Output of a DFT surrogate for real and hypothetical materials (not first-principles results):

With ML-r2SCAN, we obtain for Y6Mn2La [P-3m1] a least unscreened plasma energy over polarisations of 1.3 eV.
With ML-r²SCAN+SOC, we obtain for LiGe3N4 [Aea2] a valence spin splitting of 0.0 meV.